Surrogate-model predictions for known or invented materials

Formula & Space group & Theory & Estimated band gap [eV] \\
\hline
Ba2Li8Be2AlH19 & Cm, monoclinic & ML-HSE06 & 4.41 \\